Machine-learning estimates, not calculations

surrogate HSE06 gives Nb migration by the vacancy mechanism in ZnTe (F-43m) (zinc-blende, on Zn's site, paired with a vacancy of Zn, charge +1) a migration barrier of 1.61 eV.